Machine-learning estimates, not calculations

surrogate HSE06 run on 4H-SiC, nitrogen in place of one carbon atom next to an antimony atom occupying a carbon site (remark: shallow levels aren't counted) finished: energy of the +1/0 transition above the valence band top = 2.76 eV
ML-HSE06 run on ferroelectric orthorhombic HfO2, nickel on the hafnium site paired with zirconium replacing a hafnium atom (remark: shallow levels aren't counted) finished: -1/-2 ionization level above the VBM = 1.66 eV
ML-estimated HSE06 run on wurtzite GaN (P63mc), rhenium in place of one gallium atom paired with a Si_N substitution (remark: shallow levels aren't counted) finished: +2/+1 level, VBM-referenced = 1.16 eV